# Learned estimates of DFT results for known or invented materials

Formula & Space group & System & Functional & Remark & Result \\
\hline
magnesium barium copper oxide (Mg$_{14}$BaCuO$_{16}$) & P4/mmm, #123 & - & ML-r2SCAN+U & without LO-TO splitting & top optical phonon 661 cm⁻¹ \\
BeCr4MoO10 & P21/m & - & ML-HSE & - & electronic permittivity 5.45 \\
lanthanum gallium oxide (LaGaO$_{3}$) & Pnma, #62 & point defect $\mathrm{C_{O}}$ & ML-r2SCAN with HSE06 band edges & further charges may be stable & transition level above valence band (0/-1) 3.08 eV \\
PtSi$_{23}$O$_{48}$ & P6$_{3}$/mmc, #194 & - & ML-r2SCAN, quasi-harmonic to first order & - & mean linear thermal expansion at 300 K by r2SCAN 1.4 10⁻⁶/K \\
Ca3Ta2O8 & P-1 & Ca and Ta on each other's sites, charge: 0 & ML-r²SCAN & - & energy to exchange two nearby atoms 2.81 eV \\
C$_{14}$H$_{11}$KO$_{4}$ & C2/c, #15 & - & ML-HSE & - & estimated band gap 4.16 eV \\
cadmium arsenide (CdAs$_{2}$) & P2$_{1}$/c, #14 & temperature: 300 & ML-r²SCAN & - & mean lattice thermal conductivity with one isotope of each element at 300 K by the Boltzmann equation in r2SCAN 4.0 W/(m K) \\
LaPd$_{5}$ in contact with silicon(111), with interfacial S & - & - & ML-r2SCAN with HSE06 band edges & this method failed a lab check & electron barrier 0.56 eV \\